According to an ML model of a learned potential, amorphous S₅₃Ge₂₆Se₁₄Si₄Sb₃ has a specific mass of 2.76 g/cc.